At room temperature the ML-estimated Debye temperature of Ca2MnAl0.5Fe0.5O5 is approximately 410 K.
Actually the ML-estimated formation enthalpy of PrNa2Cs2Cl7 is -2.37 eV/atom.